Surrogate-model predictions

formula; space group; case; functional; remark; result
θ-Al2O3; -; nearest-neighbour configuration of Co at an interstitial site and interstitial K; surrogate HSE06; shallow levels aren't counted; transition level above valence band (+1/0) 5.42 eV
rhombohedral LaAlO3; R-3c; Mn_i defect as a nearest neighbour of Sc at a site normally held by Al; ML-predicted HSE06; shallow levels aren't counted; transition level for +3/+2 relative to the VBM 1.77 eV
β-Si3N4; P63/m; tin atom occupying a silicon site beside potassium at a silicon site; surrogate HSE06; shallow levels aren't counted; energy of the 0/-1 transition above the valence band top 1.19 eV
monoclinic Ga2O3; -; strontium in place of one gallium atom beside fluorine substituting for oxygen; ML-predicted HSE06; shallow levels aren't counted; (+1/0) level measured from the valence band maximum 0.57 eV
carbon; Fd-3m, No. 227; substitutional O dopant paired with a vanadium interstitial; ML-HSE; shallow levels aren't counted; transition level ε(0/-1) measured from the VBM 3.86 eV
α-quartz SiO2; -; V_Si defect directly beside one C atom in place of a host O atom; surrogate HSE06; shallow levels aren't counted; energy of the 0/-1 transition above the valence band top 4.58 eV
wurtzite GaN; -; Li_Ga substitution beside Cl substituting for N; ML-HSE06; shallow levels aren't counted; energy of the +1/0 transition above the valence band top 0.36 eV
monoclinic HfO2; -; Ti occupying one Hf site as a nearest neighbour of one Be atom in place of a host Hf atom; ML-HSE06; shallow levels aren't counted; 0/-2 charge-state transition energy above the VBM 1.45 eV
wurtzite AlN; -; Ti on the Al site next to a Be_i interstitial; ML-estimated HSE06; shallow levels aren't counted; (0/-1) level measured from the valence band maximum 4.93 eV
fluorite CaF2; -; Re at a site normally held by Ca as a nearest neighbour of O at a site normally held by F; ML-predicted HSE06; shallow levels aren't counted; transition level above valence band (+1/0) 5.14 eV
zinc-blende InP; F-43m; V_In-O_i complex; ML-estimated HSE06; shallow levels aren't counted; E(-2/-3) − E_VBM 1.31 eV
bixbyite Sc2O3; -; Ta_Sc substitution beside substitutional phosphorus on the scandium sublattice; ML-HSE06; shallow levels aren't counted; thermodynamic charge transition level (0/-2) from the valence band 4.78 eV
wurtzite ZnO; -; nearest-neighbor pair of La on the Zn site and As replacing a Zn atom; ML-HSE06; shallow levels aren't counted; ε(+3/+2) referenced to the valence band edge 0.88 eV
cassiterite (SnO2); -; complex of an Ag atom occupying a Sn site and a Zn_Sn substitution; ML-predicted HSE06; shallow levels aren't counted; location of ε(0/-1) above the valence band edge 0.96 eV
anatase TiO2; I41/amd; Fe atom occupying a Ti site next to an Y_Ti substitution; estimated HSE06; shallow levels aren't counted; 0/-1 thermodynamic level (from VBM) 1.24 eV
cubic BAs; -; nearest-neighbor pair of N in place of one As atom and Al at a B site; ML-predicted HSE06; shallow levels aren't counted; 0/-1 charge-state transition energy above the VBM 1.64 eV
cubic Y2O3; Ia-3; N_i defect adjacent to a single Be atom replacing Y; ML-predicted HSE06; shallow levels aren't counted; transition level for -2/-3 relative to the VBM 4.47 eV
crystalline InGaZnO4, with Ga and Zn ordered in rows; -; Be occupying one Ga site immediately neighbouring Na occupying one In site; ML-estimated HSE06; shallow levels aren't counted; ε(-1/-2) − E_V 1.22 eV
bulk hexagonal BN; -; nearest-neighbor pair of Cl replacing a N atom and Al in place of one B atom; ML-estimated HSE06; shallow levels aren't counted; ε(+2/+1) referenced to the valence band edge 2.41 eV
4H-SiC; -; C_Si-Sb_C complex; surrogate HSE06; shallow levels aren't counted; 0/-1 level, VBM-referenced 3.13 eV
quartz-type GeO2; -; Nb substituting for Ge directly beside the Mn_i defect; ML-HSE06; shallow levels aren't counted; transition level above valence band (+2/+1) 3.34 eV
tetragonal SrTiO3; -; nearest-neighbour configuration of a single Cr interstitial and N on the O sublattice; surrogate HSE06; shallow levels aren't counted; transition level above valence band (+2/+1) 1.7 eV
wurtzite BeO; -; vacancy left by a missing O atom directly beside Si occupying one Be site; ML-HSE06; shallow levels aren't counted; 0/-1 ionization level above the VBM 6.99 eV
zinc-blende AlAs; -; K on Al's site next to a vacancy of As; surrogate HSE06; shallow levels aren't counted; transition level for +1/-1 relative to the VBM 1.09 eV
bulk 2H-WSe2; -; Mo_W-Sn_W pair; estimated HSE06; shallow levels aren't counted; -1/-2 charge-state transition energy above the VBM 0.74 eV
fluorite CeO2; -; Sb at a site normally held by Ce and As on the Ce sublattice on neighbouring sites; ML-estimated HSE06; shallow levels aren't counted; E(-2/-4) − E_VBM 3.34 eV
cuprite Cu2O; -; complex of a Co atom at an interstitial site and a Fe_i interstitial; surrogate HSE06; shallow levels aren't counted; ε(+1/0) above the valence band maximum 1.52 eV
Si-I; -; interstitial O atom paired with an interstitial vanadium atom; ML-hybrid DFT (HSE06); shallow levels aren't counted; (0/+1) defect level above the top of the valence band 1.1 eV
monoclinic ZrO2; -; Mn substituting for Zr with an interstitial N atom as its nearest neighbour; ML-estimated HSE06; shallow levels aren't counted; (-2/-3) level measured from the valence band maximum 3.45 eV
bixbyite In2O3; -; V_O-Fe_i complex; surrogate HSE06; shallow levels aren't counted; thermodynamic charge transition level (+5/+4) from the valence band 0.24 eV
HfZrO4; Pc; nearest-neighbor pair of a Ti atom occupying a Zr site and Sr at a Hf site, an ordered alloy; ML-estimated HSE06; shallow levels aren't counted; -2/-3 thermodynamic level (from VBM) 4.25 eV
zinc-blende GaSb; -; Ge on Ga's site next to interstitial C; surrogate HSE06; shallow levels aren't counted; +1/-1 ionization level above the VBM 0.39 eV